According to ML-r2SCAN+rVV10, a-Se64Ge30As6 (remark: a learned potential made the glass) has a density of 4.2 g/cc.

At the ML-r2SCAN+rVV10 level, a-Nb2O5–SiO2 (47.1 mol% Nb2O5, 52.9 mol% SiO2) (remark: a learned potential made the glass) shows a density of 3.4 g/cc.